Estimates for ideal, clean interfaces

{"compound": "film of bcc Nb (100) on hexagonal YB2 (10-11)", "method": "surrogate r2SCAN+rVV10", "ideal work of separation [J m⁻²]": 3.48}
{"compound": "film of cubic ScAl3 (100) on orthorhombic PbBr2 (001)", "method": "surrogate r2SCAN+rVV10", "remark": "this method failed a lab check: work of separation", "ideal work of separation [J m⁻²]": 0.74}
{"compound": "film of tetragonal Nb5Te4 (100) on cubic TaN (100)", "method": "surrogate r2SCAN+rVV10", "ideal work of separation [J m⁻²]": 0.68}
{"compound": "film of hexagonal Ti5Si3 (10-10) on trigonal Zr5Te6 (11-20)", "method": "surrogate r2SCAN+rVV10", "ideal work of separation [J m⁻²]": 2.86}
{"compound": "Pnma NdScO3(001) on P21/c Pb2O3(100)", "method": "surrogate r2SCAN+rVV10", "ideal work of separation [J m⁻²]": 1.21}
{"compound": "film of cubic InP (100) on skutterudite IrAs3 (100)", "method": "surrogate r2SCAN+rVV10", "ideal work of separation [J m⁻²]": 1.93}
{"compound": "film of monoclinic TaSe3 (001) on monoclinic Nb2Se3 (10-1)", "method": "surrogate r2SCAN+rVV10", "ideal work of separation [J m⁻²]": 0.64}
{"compound": "film of cubic YPo (100) on chalcopyrite AgGaTe2 (110)", "method": "surrogate r2SCAN+rVV10", "remark": "this method failed a lab check: work of separation", "ideal work of separation [J m⁻²]": 0.85}
{"compound": "film of β-Mo2N (001) on tetragonal CoSn2 (110)", "method": "surrogate r2SCAN+rVV10", "ideal work of separation [J m⁻²]": 2.13}
{"compound": "P4132 Nb3Al2C(110) on Fm-3m Pt(110)", "method": "surrogate r2SCAN+rVV10", "ideal work of separation [J m⁻²]": 5.51}
{"compound": "film of rhombohedral NiS (10-11) on orthorhombic Ta3N5 (110)", "method": "surrogate r2SCAN+rVV10", "remark": "this method failed a lab check: work of separation", "ideal work of separation [J m⁻²]": 1.03}
{"compound": "B-ended ScB2 (11−21)–Ag (001) interface", "method": "surrogate r2SCAN+rVV10", "remark": "this method has passed no lab check, and failed one on pairs that react", "ideal work of separation [J m⁻²]": 2.22}
{"compound": "MoB2 (01−12)–Ru (0001) interface", "method": "surrogate r2SCAN+rVV10", "remark": "this method has passed no lab check, and failed one on pairs that react", "ideal work of separation [J m⁻²]": 4.31}
{"compound": "Pm-3m TmMg(110) on Pm-3m NbRh3(111)", "method": "surrogate r2SCAN+rVV10", "ideal work of separation [J m⁻²]": 3.83}
{"compound": "film of C15 MgCu2 (111) on rhombohedral KLaS2 (10-14)", "method": "surrogate r2SCAN+rVV10", "remark": "this method failed a lab check: work of separation", "ideal work of separation [J m⁻²]": 0.98}
{"compound": "MoSi-ended Mo3Si (001)–Sr (001) interface", "method": "surrogate r2SCAN+rVV10", "remark": "this method has passed no lab check, and failed one on pairs that react", "ideal work of separation [J m⁻²]": 1.92}
{"compound": "film of tetragonal InGaP2 (100) [zincblende (110)] on cubic KMgF3 (100)", "method": "surrogate r2SCAN+rVV10", "ideal work of separation [J m⁻²]": 0.43}
{"compound": "film of cubic Nb3Sn (110) on bcc Li (100)", "method": "surrogate r2SCAN+rVV10", "ideal work of separation [J m⁻²]": 2.03}
{"compound": "film of orthorhombic Ni2Ge (100) on antiperovskite Sr3BiN (100)", "method": "surrogate r2SCAN+rVV10", "remark": "this method failed a lab check: work of separation", "ideal work of separation [J m⁻²]": 1.55}
{"compound": "film of rhombohedral PdCoO2 (0001) on trigonal Ge2Sb2Te5 (0001)", "method": "surrogate r2SCAN+rVV10", "remark": "this method failed a lab check: work of separation", "ideal work of separation [J m⁻²]": 2.43}
{"compound": "film of cubic LaN (100) on rhombohedral MgTiO3 (01-12)", "method": "surrogate r2SCAN+rVV10", "ideal work of separation [J m⁻²]": 2.63}
{"compound": "P63/mmc Zr(10-11) on Pnma TiSi(110)", "method": "surrogate r2SCAN+rVV10", "ideal work of separation [J m⁻²]": 3.52}
{"compound": "film of rhombohedral Pt2Te3 (0001) on orthorhombic CaH2 (001)", "method": "surrogate r2SCAN+rVV10", "remark": "this method failed a lab check: work of separation", "ideal work of separation [J m⁻²]": 0.35}
{"compound": "Pm-3m NbIr3(111) on P63/mmc MoS2(0001)", "method": "surrogate r2SCAN+rVV10", "remark": "this method failed a lab check: work of separation", "ideal work of separation [J m⁻²]": 1.66}
{"compound": "film of monoclinic ZnAs2 (100) on rhombohedral NdAlO3 (10-14)", "method": "surrogate r2SCAN+rVV10", "ideal work of separation [J m⁻²]": 0.61}
{"compound": "film of M'-GdTaO4 (001) on β-NaN3 (01-12)", "method": "surrogate r2SCAN+rVV10", "ideal work of separation [J m⁻²]": 0.82}
{"compound": "film of tetragonal Ta2Ni (110) on cubic YPt3 (111)", "method": "surrogate r2SCAN+rVV10", "ideal work of separation [J m⁻²]": 4.82}
{"compound": "film of hexagonal La10Si8O3 (10-10) on monoclinic Ta2O5 (100)", "method": "surrogate r2SCAN+rVV10", "remark": "this method failed a lab check: work of separation", "ideal work of separation [J m⁻²]": 1.62}
{"compound": "Fm-3m PrH2(110) on F-43m BAs(110)", "method": "surrogate r2SCAN+rVV10", "remark": "this method failed a lab check: work of separation", "ideal work of separation [J m⁻²]": 1.37}
{"compound": "film of orthorhombic RuP2 (101) on trigonal TiS2 (0001)", "method": "surrogate r2SCAN+rVV10", "ideal work of separation [J m⁻²]": 0.97}
{"compound": "film of hexagonal CuS (0001) on triclinic Te3SeO8 (001)", "method": "surrogate r2SCAN+rVV10", "remark": "this method failed a lab check: work of separation", "ideal work of separation [J m⁻²]": 0.49}
{"compound": "film of fcc Pd (100) on tetragonal NbAs (001)", "method": "surrogate r2SCAN+rVV10", "ideal work of separation [J m⁻²]": 4.82}